Output of a DFT surrogate for known or invented materials (not first-principles results)

Crystal & Space group & Case & Functional & Result \\
\hline
As$_{2}$S$_{3}$ & P2$_{1}$/c, no. 14 & - & ML-r2SCAN+D4 & bulk modulus 18.8 GPa \\
ordered GaSb$_{0.25}$P$_{0.75}$ & P6$_{3}$mc, no. 186 & - & ML-r2SCAN+rVV10 & predicted band gap 0.84 eV \\
LiAu5 & P6/mmm & (30-31) surface & ML-r2SCAN meta-GGA & surface energy 0.88 J/m2 \\
Rb$_{7}$Ti$_{8}$TlSb$_{8}$O$_{32}$ & P312, no. 149 & - & ML-HSE06 with spin-orbit coupling where it matters, averaged at 300 K, over all directions & mean hole mass in HSE06 2.90 mₑ \\